Formula; Theory; Valence band step from the substrate to the film [eV]
orthorhombic Ca3SiO (110) deposited on rhombohedral RbYS2 (0001); ML-r²SCAN+rVV10 with HSE06 band edges; 2.7